Surrogate-model predictions

According to ML-r²SCAN+rVV10, CaO2(001) [I4/mmm] grown on LiNbO3(11-20) [R3c] has a work of separation of 0.43 J/m².
According to ML-r²SCAN+rVV10, TiW(100) [Fd-3m] [bcc (100)] grown on CuI(11-20) [P6_3mc] (remark: this method failed a lab check: work of separation) has a work of separation of 1.83 J/m².
According to ML-r²SCAN+rVV10, Na(110) on top of Re-terminated rhenium diboride-structured ReB2(0001) (remark: this method has passed no lab check, and failed one on pairs that react) has a work of separation of 1.47 J/m².
At the ML-r²SCAN+rVV10 level, In(101) [I4/mmm] grown on Ca2SiO4(100) [Pnma] (remark: this method failed a lab check: work of separation) shows a work of separation of 0.68 J/m².
According to ML-r²SCAN+rVV10, P63/mmc Nb2GaC(0001) on I41/amd Sn(101) has a work of separation of 3.3 J/m².
At the ML-r²SCAN+rVV10 level, WC(10-10) [P-6m2] grown on Ir(100) [Fm-3m] shows a work of separation of 5.41 J/m².
At the ML-r²SCAN+rVV10 level, P-6m2 ZrTe(10-10) on C2/m Ni3Sn4(100) shows a work of separation of 1.37 J/m².
According to ML-r²SCAN+rVV10, I41md NbAs(101) on I41/amd ZrSiO4(100) (remark: this method failed a lab check: work of separation) has a work of separation of 1.37 J/m².
According to ML-r²SCAN+rVV10, YNi2(110) [Fd-3m] grown on HfB12(110) [Fm-3m] has a work of separation of 5.02 J/m².
At the ML-r²SCAN+rVV10 level, NbSe2(0001) [P6_3/mmc] grown on RbCl(100) [Fm-3m] (remark: this method failed a lab check: work of separation) shows a work of separation of 0.25 J/m².
According to ML-r²SCAN+rVV10, V(100) [Im-3m] grown on BaMg2Sb2(0001) [P-3m1] (remark: this method failed a lab check: work of separation) has a work of separation of 1.76 J/m².
At the ML-r²SCAN+rVV10 level, SrPd2(110) [Fd-3m] grown on Cu3Au(100) [Pm-3m] shows a work of separation of 2.74 J/m².
At the ML-r²SCAN+rVV10 level, P63/mmc Tc(0001) on I41/a CaZnF4(001) (remark: this method failed a lab check: work of separation) shows a work of separation of 0.88 J/m².
At the ML-r²SCAN+rVV10 level, Ti(0001) on top of orthorhombic perovskite-structured LaInO3(100) (remark: this method failed a lab check: a work of adhesion's change between two substrates) shows a work of separation of 3.96 J/m².
At the ML-r²SCAN+rVV10 level, NbSe2(0001) [P6_3/mmc] grown on LaOS(110) [Cmce] (remark: this method failed a lab check: work of separation) shows a work of separation of 0.63 J/m².
According to ML-r²SCAN+rVV10, LiPd(10-10) [P-6m2] grown on V3S(110) [I-42m] has a work of separation of 2.72 J/m².
According to ML-r²SCAN+rVV10, CaAgP(10-10) [P-62m] grown on ZrO2(110) [P2_1/c] has a work of separation of 1.27 J/m².
At the ML-r²SCAN+rVV10 level, La2O3(110) [Ia-3] grown on SrHfO3(001) [Pnma] shows a work of separation of 1.64 J/m².
According to ML-r²SCAN+rVV10, Fd-3m C(100) on Pbca PdS2(001) has a work of separation of 2.04 J/m².
According to ML-r²SCAN+rVV10, Pnma ZrPtGe(100) on Fd-3m C(110) (remark: this method failed a lab check: work of separation) has a work of separation of 4.67 J/m².
At the ML-r²SCAN+rVV10 level, Te(10-10) [P3_121] grown on PbS(100) [Fm-3m] shows a work of separation of 0.33 J/m².
According to ML-r²SCAN+rVV10, Pd20Te7(01-12) [R-3] grown on HfIr3(100) [Pm-3m] has a work of separation of 3.96 J/m².
According to ML-r²SCAN+rVV10, Pm-3m TiRu(111) on Fm-3m HfB12(100) has a work of separation of 4.61 J/m².
At the ML-r²SCAN+rVV10 level, Ir(111) on top of Al-terminated 211 MAX-structured Nb2AlC(0001) (remark: this method has passed no lab check, and failed one on pairs that react) shows a work of separation of 5.15 J/m².